Machine-learning estimates, not calculations

monoclinic zirconia, In–Hf complex (In_Zr–Hf_Zr); surrogate HSE06; pair binding energy (neutral defects, positive if bound): -0.02 eV
alpha-quartz germanium dioxide, Cu–N complex (Cu_i–N_O); ML-HSE06; pair binding energy ((N_O–Cu_i)^{3+} from N_O^{+} + Cu_i^{2+}, positive if bound): -0.97 eV
bixbyite indium oxide (Ia-3), Zr–Re complex (Zr_In–Re_In); surrogate HSE06; pair binding energy ((Re_In–Zr_In)^{2+} from Re_In^{+} + Zr_In^{+}, positive if bound): -0.27 eV
beta-gallium oxide, Mo–Cu complex (Mo_Ga–Cu_Ga); ML-estimated HSE06; pair binding energy (E_F at the CBM, positive if bound): 0.15 eV
α-quartz SiO2 (P3221), Ge on Si's site next to P on O's site; surrogate HSE06; pair binding energy ((Ge_Si–P_O)^{0} from Ge_Si^{0} + P_O^{0}, positive if bound): 0.8 eV
cubic boron arsenide (F-43m), H–N complex (H_i–N_As); ML-HSE06; pair binding energy ((N_As–H_i)^{+} from N_As^{0} + H_i^{+}, positive if bound): 1.64 eV
4H-silicon carbide (P63mc), N–Cl complex (N_C–Cl_C); ML-HSE06; pair binding energy ((Cl_C–N_C)^{0} from Cl_C^{-} + N_C^{+}, positive if bound): 0.79 eV
wurtzite gallium nitride (P63mc), Sc–Sb complex (Sc_Ga–Sb_Ga); ML-predicted HSE06; pair binding energy ((Sb_Ga–Sc_Ga)^{2+} from Sb_Ga^{2+} + Sc_Ga^{0}, positive if bound): 0.04 eV
cubic yttrium oxide, O–C complex (O_i–C_Y); ML-HSE06; pair binding energy (neutral defects, positive if bound): 3.23 eV
hexagonal lanthanum oxide, Ti–Mo complex (Ti_La–Mo_La); surrogate HSE06; pair binding energy (neutral defects, positive if bound): 0.39 eV
diamond cubic Si (Fd-3m), Ga on Si's site next to interstitial vanadium (V, which isn't a vacancy); ML-HSE06; pair binding energy ((Ga_Si–vanadium_i)^{0} from Ga_Si^{-} + vanadium_i^{+}, positive if bound): 0.66 eV
monoclinic HfO2 (P21/c), Fe on Hf's site next to a vacancy of O; ML-estimated HSE06; pair binding energy (neutral defects, positive if bound): 5.05 eV
2H-WS2 (P63/mmc), Te on S's site next to interstitial H; surrogate HSE06; pair binding energy (neutral defects, positive if bound): -0.04 eV
InGaZnO4 (IGZO) (P2/m), Si–Cd complex (Si_Zn–Cd_Zn), an ordered alloy; ML-HSE06; pair binding energy (E_F at the CBM, positive if bound): 0.15 eV
wurtzite BeO (P63mc), Si on Be's site next to a vacancy of O; ML-HSE06; pair binding energy ((Si_Be–V_O)^{-} from Si_Be^{0} + V_O^{-}, positive if bound): 4.02 eV
corundum (alumina), Y–Be complex (Y_Al–Be_Al); ML-predicted HSE06; pair binding energy ((Be_Al–Y_Al)^{-} from Be_Al^{-} + Y_Al^{0}, positive if bound): 0.27 eV